formula & symmetry & case & functional & remark & result \\
\hline
TaCeLa$_3$K$_7$Se$_4$S$_8$ & C2/m & - & ML-hybrid DFT (HSE06) & - & optical dielectric constant 4.15 \\
SnIn$_2$MgSb$_4$(100) slab & I-4 & - & an ML model of the study of adsorption in HSE06 (starting from r2SCAN's structures) & - & HSE06-calculated hydrogen adsorption energy ΔE_H 0.28 eV \\
amorphous Al-Si-Ta-O-N (cation ratio Al:Si:Ta = 54:41:5, N/(N+O) = 0.37) & - & - & ML-DFT (r2SCAN) & a learned potential made the glass & estimated electronic band gap taking tail states into account 3.11 eV \\
Zn(0001) on Sn-ended Ti2SnC(0001) (211 MAX structure) & - & - & ML-r2SCAN+rVV10 & this method failed a lab check & ideal work of separation 1.24 J m⁻² \\
La6BTe6N3 & Cmcm & neutral La vacancy, La-rich & ML-DFT (r2SCAN) & - & ΔE$_f$ 6.92 eV \\
bilayer CrPSe$_4$ & - & - & ML-r2SCAN+rVV10 & this method failed a lab check & W$_{sep}$ 0.266 J m⁻² \\
PSeAsF$_6$ & Pa-3 & - & ML-hybrid DFT (HSE06) & - & estimated electronic band gap 4.52 eV \\
Pt$_9$MnGe$_2$ & P4/mmm & - & ML-DFT (r2SCAN) & - & formation energy per atom -0.34 eV per atom \\
Mg2Ir10W3O26 & P-31m & temperature: 300 & ML-DFT (r2SCAN) & - & isotopically pure average lattice thermal conductivity at 300 K (r2SCAN, BTE) 14.1 W m-1 K-1 \\
Tb$_6$Rb$_2$SbBr$_{13}$(11-20) slab & P-3m1 & - & ML-DFT (r2SCAN) & - & WF 3.23 eV \\
Cs$_2$Fe$_3$(SO$_4$)$_3$(OH)$_2$·2H$_2$O & Cmc2$_1$ & - & ML-r2SCAN+U & - & estimated electronic band gap 3.11 eV \\
c-BN(001) covered by Pd$_3$P & - & - & ML-r2SCAN with HSE06 band edges & this method failed a lab check & barrier height Φ$_{Bn}$ 3.39 eV \\
amorphous SiO$_2$/HfO$_2$ with a mixed-oxide dipole layer (50% Te, 50% Mg) & - & - & ML-DFT (r2SCAN) & a learned potential made the glass; this method failed a lab check; the HfO2 is largely crystalline & threshold voltage shift -0.534 V \\
Al$_{0.125}$Ga$_{0.875}$As$_{0.625}$Sb$_{0.375}$/In$_{0.4375}$Al$_{0.4375}$Ga$_{0.125}$As$_{0.8125}$Sb$_{0.1875}$ interface grown on InP(001) & - & - & ML-HSE06+SOC & this method failed a lab check & conduction band offset of In$_{0.4375}$Al$_{0.4375}$Ga$_{0.125}$As$_{0.8125}$Sb$_{0.1875}$ with respect to Al$_{0.125}$Ga$_{0.875}$As$_{0.625}$Sb$_{0.375}$ -0.01 eV \\
CeRb$_3$Br$_6$ & P1 & - & ML-r2SCAN+U+rVV10 & - & effective mass (holes) 48 m₀ \\
Ba$_3$BO$_3$As & P6$_3$/mmc & silicon-on-boron substitution & ML-hybrid DFT (HSE06) & further charges may be stable & (+/0) donor level above the valence band 0.64 eV \\
Al$_3$Sc(111) on top of CaMoO$_4$(001) & - & - & ML-r2SCAN+rVV10 with HSE06 band edges & - & barrier height Φ$_{Bn}$ 0.47 eV \\
Zr$_2$Ge & Pnma & one germanium and one zirconium atom with their lattice sites swapped, charge: 0 & ML-DFT (r2SCAN) & - & swap energy ΔE$_{swap}$ for two nearby atoms 3.24 eV \\
C$_7$H$_4$AgNO$_5$ & P2$_1$/c & - & ML-hybrid DFT (HSE06) & - & estimated electronic band gap 2.92 eV \\
diamond(100) covered by ZrSi & - & - & ML-DFT (r2SCAN) & - & γ$_{int}$ 3.61 J m⁻² \\
MnBa$_2$Si$_2$O$_7$ & C2/c & - & ML-hybrid DFT (HSE06) & - & estimated electronic band gap 4.52 eV \\
CdF$_2$·2H$_2$O & C222$_1$ & nitrogen-on-oxygen substitution, growth conditions most conducive to defect formation & ML-r2SCAN with HSE06 band edges & further charges may be stable & defect formation energy E^f for a mid-gap Fermi level 3.27 eV \\
Nb$_2$O$_5$(100) [C2/c] covered by BiVO$_4$(001) [Pbcn] & - & - & ML-r2SCAN+rVV10 with HSE06 band edges & - & valence band offset of BiVO$_4$ with respect to Nb$_2$O$_5$ 0.30 eV \\
Si$_{1-x}$Ge$_x$ (x = 0.53125)/Sn interface grown on Ge(001) & - & - & ML-HSE06+SOC & this method failed a lab check & conduction band offset of Sn with respect to Si$_{0.46875}$Ge$_{0.53125}$ 0.28 eV \\